Estimates, from a fitted model

Each compound, then its ML-estimated unit-cell parameter c [Å]
trigonal Eu0.931Ba0.019Mg2As2 (No. 164), 7.9
trigonal Ge0.88Si0.12O2 (No. 152), 7.9
tetragonal CaCd(SeZrN)4 (No. 82), 10.0
rhombohedral Co2Ge3S3 (No. 146), 9.3
trigonal Mn5Al2Sn3O16 (No. 164), 10.4
rhombohedral NiTiF6 (No. 148), 13.9
P63mc Cd0.9Zn0.1Se, 10.2
I4/m Sr2MnGaO6, 8.8
tetragonal P8BIr4 (No. 142), 9.1
tetragonal Zn0.3Ca2.7As2 (No. 137), 8.8
rhombohedral CaTi(BO3)2 (No. 148), 16.3
P4/ncc LiLa2O5, 11.0
hexagonal ordered Cd0.75Hg0.25 (No. 194), 6.5
hexagonal LuSiCd (No. 187), 4.63
tetragonal SrCo1.8Fe0.2As2 (No. 139), 12.8
hexagonal Hg5Ir0.18Au5.82 (No. 193), 7.2